Crystal & Symmetry & Functional & Predicted bandgap [eV] \\
\hline
Y$_2$MgNi$_4$Ge$_3$ & P$\bar{4}$m2 & ML-r2SCAN meta-GGA & 0.00 \\